Predictions of a model fitted to DFT for known or invented materials:

Q: What does ML-r2SCAN+rVV10 give for amorphous Hf84Ta16 oxynitride with 41% N (remark: a learned potential made the glass)?
A: The density is 9.94 g/cm3.

Task: estimate the ML-r2SCAN+rVV10 result for amorphous magnesium silicon phosphorus oxide (Si/(Mg+Si+P) = 0.4, P/(Mg+Si+P) = 0.17) (remark: a learned potential made the glass).
Answer: density 2.67 g/cm3